CdS(10$\bar{1}$0)/Ti$_{3}$Pt interface by ML-r2SCAN => interface energy per unit area -0.55 J/m²
glassy Ni$_{0.88}$Fe$_{0.05}$N$_{0.07}$ by ML-r2SCAN (remark: a learned potential made the glass; the modulus is about 15% above a fully relaxed glass's) => modulus of elasticity 125 GPa
tetragonal AuI(001)/Ca$_{3}$SiO$_{5}$(001) (I4/mcm) heterostructure by ML-r2SCAN+rVV10 with HSE06 band edges => valence band step from Ca$_{3}$SiO$_{5}$ to AuI 0.51 eV
Th$_{3}$Co$_{6}$Ni$_{2}$Sn$_{8}$ [P6$_{3}$/mmc, no. 194] by ML-PBEsol with spin–orbit coupling => electron-phonon resistivity at 300 K 68 micro-ohm cm
Cu(001) on SrO(110) (rock salt structure) by ML-r2SCAN+rVV10 (remark: this method failed a lab check) => interface separation energy 1.37 J/m²
Y8PtAg2 [C2/m], neutral Y vacancy, Y-rich by ML-r2SCAN => ΔE$_{f}$ 1.60 eV
BaBiAgTe2S [Cmcm] by ML-HSE06 => high-frequency dielectric constant 11.0
PdPb2 on Ge(001) by ML-r2SCAN with HSE06 band edges (remark: this method failed a lab check) => n-type SBH 0.65 eV
Bi$_{2}$Te$_{2}$Se homobilayer by ML-r2SCAN+rVV10 (remark: this method failed a lab check) => separation energy per unit area 0.294 J/m²
hexagonal AgCoO$_{2}$(10$\bar{1}$0)/cubic Rb$_{2}$TeCl$_{6}$(111) heterostructure by ML-r2SCAN+rVV10 with HSE06 band edges => valence band step from Rb$_{2}$TeCl$_{6}$ to AgCoO$_{2}$ 0.64 eV
Hf$_{2}$FeGe$_{2}$ [C2/m, no. 12] by ML-r2SCAN => modulus of elasticity in shear 80 GPa
BaVSe$_{4}$ [P$\bar{1}$, no. 2], (10$\bar{1}$)-oriented surface by ML-r2SCAN => ΔE$_{ads}$(CH$_{3}$) at the r²SCAN level 0.97 eV
C$_{6}$H$_{18}$Cl$_{2}$MnN$_{18}$O$_{4}$ [P3, no. 143] by ML-r2SCAN+rVV10 => heat of formation -0.21 eV/atom
glassy Al$_{0.57}$Y$_{0.22}$Si$_{0.21}$O$_{1.6}$ by ML-r2SCAN (remark: a learned potential made the glass) => formation energy per atom -3.24 eV/atom
Cr$_{3}$SCl$_{7}$ [P3m1, no. 156] by ML-r2SCAN+U+rVV10 => electron effective mass 2.33 m_0
Sn2UO5 [C2/c] by ML-r2SCAN => effective mass of holes 1.73 m_0